Rough figures, taken from calculations and perturbed at random.

The approximate r2SCAN with HSE06 band edges data give the Schottky barrier height for holes for the interface between Ni2Si and Si (110), with C segregated at the interface (remark: this method failed its lab check) as 0.64 eV.
Applied to the niobium–vacancy pair moving on the titanium sublattice in C54 TiSi2 (Fddd, no. 70), approximate DFT-r2SCAN gives the 3D migration barrier as 4.80 eV.
Approximate DFT-r2SCAN predicts the relative energy of the most stable configuration found at 4.64 Å separation (q = +1, closest pair set to zero) for an oxygen monovacancy adjacent to oxygen-site nitrogen (V_O–N_O) in bixbyite In2O3 to be about 1.0 eV.
Applied to As on Si's site next to Mg on Si's site in α-quartz SiO2 (P3221) (remark: As_Si–Mg_Si(-3) has rearranged away from the named sites; the host may rearrange around As_Si–Mg_Si(-3); As_Si–Mg_Si(-3) may not be converged), approximate PBE0 gives the (−/3−) defect level above the top of the valence band as about 6.5 eV.
At the approximate r2SCAN (VASP, relaxed) level, the dopant segregation energy referenced to the bulk for In-doped a-Hf0.50Si0.50/Si contact sample 3 (dopant on Si site 1, layer 2, coordination: 1 Hf + 4 Si) is about -1.10 eV.
The E_bind (Hf_Ge^0 + N_O^- ⇌ (Hf_Ge–N_O)^-, isolated defects minus complex) that approximate DFT-HSE06 assigns to oxygen-site nitrogen adjacent to germanium-site hafnium (N_O–Hf_Ge) in alpha-quartz GeO2 (P3121, no. 152) is about -1.07 eV.
The predicted dopant segregation energy referenced to the bulk for wide sample 9 of an amorphous Ti0.50(Si,Ge)0.50 contact on Si0.5Ge0.5 with Ga in place of Si at site 2 of atomic layer 1 (neighboring atoms: 1 Ti, 1 Ge and 3 Si), using approximate r2SCAN (VASP, relaxed), is -0.3 eV.
The approximate DFT-HSE06 data give the maximum saddle-point energy of jumps in which the solute moves for the fluorine–vacancy pair moving on the oxygen sublattice in polar orthorhombic HfO2 (Pca21, no. 29, q = +1) (remark: At the highest saddle the closed shell isn't the lowest electronic state; If the spin changes on the way, to 2 unpaired electrons, the barrier in r2SCAN could be as low as 2.42 eV; If the spin changes on the way, to 2 unpaired electrons, the barrier in HSE06 could be as low as 2.57 eV; In r2SCAN, in the smaller cell, this record's own spin lies at only 1.73 eV at the highest saddle of the path with 2 unpaired electrons) as about 3.6 eV.
Property: electron Schottky barrier shift ΔφBn; system: C for Si in plane 3 (site 3, with 4 Si as neighbours) at a contact of amorphous Ti0.50Si0.50 on Si, sample 7; approximate HSE06 with spin–orbit coupling value: about 0.1 eV.
Estimated conduction band lineup (film measured from the substrate) for monoclinic AlGa3N4 (010) [wurtzite (11-20)]/orthorhombic RbO (011) (approximate r2SCAN+rVV10 with HSE06 band edges): about -1.44 eV.
The entry for interstitial H at the Si0.75Ge0.25/Si(001) interface (1.69×10¹⁴/cm²) (remark: the alloy is an ordered stand-in) records the approximate DFT-r2SCAN ΔE (main interface site → interstitial site in Si interior) as 0.0 eV.
Method: approximate DFT-HSE06; property: E_bind (neutral pair from neutral constituents, isolated defects minus complex); structure: gallium-site tin adjacent to gallium-site manganese (Sn_Ga–Mn_Ga) in GaN; value: about 2.17 eV.
For reference, the approximate DFT-HSE06 energy for As-site substitution in the GaAs interior with respect to the main interfacial site for Te in place of As at the interface of In0.25Ga0.75As on GaAs(001) (1.56×10¹⁴ per cm²) is about 0.10 eV.
The short answer is that the approximate r2SCAN (VASP, unrelaxed, cutoff ev: 450, datasets: semicore, k points: 6) dopant segregation energy referenced to the bulk for Ga for Si in plane 2 (site 2, with 4 Si as neighbours) at a contact of amorphous Ti0.33Si0.67 on Si, sample 4 is -0.49 eV.
For the E_bind (Sb_Si^+ + O_i^0 + 2 e⁻ ⇌ (Sb_Si–O_i)^-, isolated defects minus complex) for Sb on Si's site next to interstitial O in zinc-blende SiGe (F-43m, an ordered alloy), the approximate DFT-HSE06 value is 0.15 eV.
The approximate DFT-r2SCAN prediction for the 3D migration barrier of migration of the antimony interstitial in 3C-SiC (F-43m, no. 216, q = +3) (remark: r2SCAN's barrier changed by -0.59 eV from the smaller supercell to the larger, so it may not be converged in the cell's size; In r2SCAN a form with the displaced host atom further from the guest, or the host further rearranged, lies up to 0.5 eV below the lowest compact form) is about 4.08 eV.
For Te substituting for Ge or Si at the Si/Si0.75Ge0.25(001) interface (1.66×10¹⁴/cm²) (remark: the alloy is an ordered stand-in), we find the approximate DFT-r2SCAN energy of segregation to the interface from within Si0.75Ge0.25 to be -0.12 eV.
With the approximate r2SCAN (VASP, unrelaxed) functional, the dopant segregation energy referenced to the bulk for substitutional Ga on Si site 1 (2 Ge and 2 Si neighbors) in layer 4 of the a-Ti0.33(Si,Ge)0.67/Si0.5Ge0.5 interface (sample 3) works out to about 0.05 eV.
